| Crystal | Space group | Method | Result |
|---|---|---|---|
| K₂MgGeSe₄ | I4̄, no. 82 | ML-r2SCAN+rVV10 | electron mass (in the ab plane) 0.83 m_e |
| ZnSb2S2O4F12 | Pna21 | ML-r2SCAN+U+rVV10 and HSE06 | strongest infrared line's intensity 743 km/mol |